C₄H₂₂Br₃O₁₀Ca (P1̄) / ML-r2SCAN+rVV10 / effective mass of electrons 1.1 m0
EuY₃O₄Cl₄ (Pmm2) / ML-r2SCAN+rVV10 / effective mass of electrons 10 m0
C₁₂H₈TiN₁₀ (C2/m) / ML-r2SCAN+rVV10 / effective mass of electrons 8 m0
Sr₆Bi₂Ir₃O₁₈ (P1) / ML-DFT-r2SCAN / effective mass of electrons 6 m0
Cs₂NiTe₂S (P1) / ML-r2SCAN+rVV10 / effective mass of electrons 1.6 m0
K₂WBr₂I₄ (Cm) / ML-r2SCAN+U+rVV10 / effective mass of electrons 2.4 m0
YAsO₄ (yttrium arsenate) (I4₁/amd) / ML-DFT-r2SCAN / effective mass of electrons 0.5 m0
Ga4Se3S (P63mc) / ML-r2SCAN+rVV10 / effective mass of electrons 0.4 m0
Ca3Al2TiGe3O13F2 (P-1) / ML-DFT-r2SCAN / effective mass of electrons 4 m0
Li₄CdGaWO₉ (Cm) / ML-r2SCAN+U / effective mass of electrons 6 m0
Mg(OH)₂ (magnesium hydroxide) (P3̄m1) / ML-r2SCAN+rVV10 / effective mass of electrons 0.5 m0
YAgSe₂ (P4̄2₁m) / ML-r2SCAN+rVV10 / effective mass of electrons 0.4 m0
RbAuGe2Cl6 (Pa-3) / ML-DFT-r2SCAN / effective mass of electrons 1.5 m0
RaCaGeSe₄ (P2₁/m) / ML-r2SCAN+rVV10 / effective mass of electrons 0.7 m0
YbP₂N₄ (Cc) / ML-DFT-r2SCAN / effective mass of electrons 0.9 m0
ZnSb₂S₆ (Cc) / ML-DFT-r2SCAN / effective mass of electrons 0.7 m0
NaBeBiCl4 (P21/m) / ML-r2SCAN+rVV10 / effective mass of electrons 1.0 m0
Be₇Cd₇PtS₁₆ (Cc) / ML-r2SCAN+rVV10 / effective mass of electrons 2.3 m0
Ba₃SiGeH₂O₆ (R3̄m) / ML-r2SCAN+rVV10 / effective mass of electrons 0.9 m0
Ba2AlSbS5 (Pnma) / ML-r2SCAN+rVV10 / effective mass of electrons 0.9 m0
C₁₀H₁₀O₁₂Zn₂ (P2₁/c) / ML-r2SCAN+rVV10 / effective mass of electrons 5 m0
ThSiS₄ (I4₁/amd) / ML-DFT-r2SCAN / effective mass of electrons 2.0 m0
Mn₂IrS₆ (P1̄) / ML-r2SCAN+rVV10 / effective mass of electrons 2.1 m0
K₂CeI₄Cl₂ (C2/m) / ML-r2SCAN+rVV10 / effective mass of electrons 39 m0
Ba₃P₂ (barium phosphide) (R3̄c) / ML-r2SCAN+rVV10 / effective mass of electrons 0.3 m0
Ti₂Mo₂SeSI₈Br₈ (P1̄) / ML-r2SCAN+U+rVV10 / effective mass of electrons 6 m0
Cs₂NaPaTe₄ (Pmc2₁) / ML-r2SCAN+rVV10 / effective mass of electrons 11 m0
RbSr₂TaO₅ (Immm) / ML-DFT-r2SCAN / effective mass of electrons 1.2 m0
CsCr(CO₃)₂ (R3̄) / ML-r2SCAN+U / effective mass of electrons 3 m0
Fr₂LiLaBr₆ (Fm3̄m) / ML-r2SCAN+rVV10 / effective mass of electrons 12 m0
CsRbLi₄P₂ (Pmmn) / ML-DFT-r2SCAN / effective mass of electrons 0.3 m0
CsK7Ti8Tl14Br3Cl42 (P-1) / ML-r2SCAN+U+rVV10 / effective mass of electrons 14 m0